A fitted model's guesses

When NiF₅ (space group P2₁, #4) is calculated with ML-r2SCAN+U+rVV10, the elastic constant (C11) is 57 GPa.

When NiV₃As₄O₁₆ (space group Pm, #6) is calculated with ML-r2SCAN+U, the elastic constant (C11) is 133 GPa.

We ran ML-r2SCAN on Zr4SnGe7 (space group I-43d) and found that its elastic constant (C11) is 211 GPa.

We ran ML-r2SCAN on BiSn₆Ba₂ (space group P3̄m1, #164) and found that its elastic constant (C11) is 54 GPa.

When La₃PbCl₃ (space group I4₁32, #214) is calculated with ML-r2SCAN+rVV10, the elastic constant (C11) is 89 GPa.

When PdNiYGe₂ (space group I4̄m2, #119) is calculated with ML-r2SCAN, the elastic constant (C11) is 191 GPa.

We ran ML-r2SCAN on InTcSc₂ (space group P1, #1) and found that its elastic constant (C11) is 155 GPa.

When La₃Sb₂Te (space group P3̄m1, #164) is calculated with ML-r2SCAN+rVV10, the elastic constant (C11) is 102 GPa.